Estimated by a model fitted to DFT

NbB(111) with a Cu(111) overlayer was studied in ML-r²SCAN+rVV10 (remark: this method has passed no lab check, and failed one on pairs that react), where its interface separation energy equals 3.52 J/m^2.
Within ML-r²SCAN+rVV10, Fd-3m Bi2Ir2O7(100) on I4/mmm In(001) is found to have a work of separation per unit area of 2.04 J/m^2.
Tl(0001) on In2O3(110) (bixbyite structure) was studied in ML-r²SCAN+rVV10 (remark: this method failed a lab check: a work of adhesion's change between two substrates), where its interface separation energy equals 1.01 J/m^2.
Within ML-r²SCAN+rVV10, P6₃/mmc V₂AlC(0001) grown on P4/nmm AgLaOS(001) (remark: this method failed a lab check: work of separation) is found to have a work of separation per unit area of 2.12 J/m^2.
Within ML-r²SCAN+rVV10, P6₃/mmc Cd(0001) grown on Pmc2₁ ScAlN₂(100) [wurtzite (11-20)] (remark: this method failed a lab check: work of separation) is found to have a work of separation per unit area of 1.15 J/m^2.
Ibam Ti₆Ge₅(010) grown on I4/mcm Mo₂B(001) was studied in ML-r²SCAN+rVV10, where its work of separation per unit area equals 4.12 J/m^2.
P4/mbm V₃B₂(201) grown on Pm3̄m ScF₃(110) was studied in ML-r²SCAN+rVV10 (remark: this method failed a lab check: work of separation), where its work of separation per unit area equals 1.43 J/m^2.
Fd3̄m LaNi₂(100) grown on P6₃/mmc Ti₂AlN(0001) was studied in ML-r²SCAN+rVV10, where its work of separation per unit area equals 3.72 J/m^2.
Within ML-r²SCAN+rVV10, P4/mbm Mo₃B₂(100) grown on Pnma LaInO₃(001) (remark: this method failed a lab check: work of separation) is found to have a work of separation per unit area of 2.91 J/m^2.
I4/mcm Mo5Si3(101) on F-43m InAs(110) was studied in ML-r²SCAN+rVV10 (remark: this method failed a lab check: work of separation), where its work of separation per unit area equals 2.16 J/m^2.
Pm3̄m SrHg(100) grown on P4₂/mnm IrO₂(110) was studied in ML-r²SCAN+rVV10, where its work of separation per unit area equals 3.41 J/m^2.
Im-3m Na(110) on Fdd2 Ba3P4(010) was studied in ML-r²SCAN+rVV10 (remark: this method failed a lab check: work of separation), where its work of separation per unit area equals 0.46 J/m^2.
Within ML-r²SCAN+rVV10, Pm-3m LuPd(100) on P6/mmm LaGa2(10-12) is found to have a work of separation per unit area of 2.25 J/m^2.
Fd3̄m Bi₂Ru₂O₇(111) grown on P3̄m1 Ge₂As₂Te₅(0001) was studied in ML-r²SCAN+rVV10 (remark: this method failed a lab check: work of separation), where its work of separation per unit area equals 0.71 J/m^2.
Pm-3m YZn(110) on Im-3m Li(111) was studied in ML-r²SCAN+rVV10, where its work of separation per unit area equals 1.36 J/m^2.
Within ML-r²SCAN+rVV10, Fm3̄m Al(111) grown on Pm3̄m BaSnO₃(100) (remark: this method failed a lab check: work of separation) is found to have a work of separation per unit area of 2.03 J/m^2.